Machine-learning estimates, not calculations

Calculations on Ca(111) in contact with Y2Si2O7(110) with ML-estimated r²SCAN+rVV10 (remark: this method failed a lab check: a work of adhesion's change between two substrates) yield a work of separation of 1.16 J/m².
With ML-estimated r²SCAN+rVV10, we obtain for ZrW2(111) grown on Li3Sb(111) (remark: this method failed a lab check: work of separation) a work of separation of 1.96 J/m².